Values estimated by a neural network for possibly hypothetical materials (not calculations):

Calculations on a (101)-oriented surface of Co-Ni-Sn compound Co$_{15}$Ni$_2$Sn (P4/nmm, tetragonal) with ML-DFT (r2SCAN) yield an E$_{vac}$ − E$_F$ of 4.51 eV.
Calculations on a La$_5$Ge$_2$P$_2$Ir$_5$Pd(100) slab (P4/mmm, tetragonal) with ML-DFT (r2SCAN) yield an E$_{vac}$ − E$_F$ of 3.21 eV.
Calculations on the (11-20) surface of WMn2C2O2 (R-3m) with ML-DFT (r2SCAN) yield an E$_{vac}$ − E$_F$ of 4.58 eV.
With ML-DFT (r2SCAN), we obtain for a (110)-oriented surface of iron tantalum phosphide FeTa$_2$P$_{12}$ (C2/c, monoclinic) an E$_{vac}$ − E$_F$ of 5.13 eV.
Calculations on the (041) surface of Mn3CuGa (Cmcm) with ML-DFT (r2SCAN) yield an E$_{vac}$ − E$_F$ of 4.05 eV.
With ML-DFT (r2SCAN), we obtain for a (111)-oriented surface of lutetium niobium carbide Lu$_6$Nb$_2$C (Fm-3m, cubic) an E$_{vac}$ − E$_F$ of 3.68 eV.
Calculations on the (001) surface of LaTa2Si2 (I4/mmm) with ML-DFT (PBEsol) yield an E$_{vac}$ − E$_F$ of 2.32 eV.
With ML-r2SCAN+rVV10, we obtain for the (110) surface of YIrSi (I41md) an E$_{vac}$ − E$_F$ of 3.96 eV.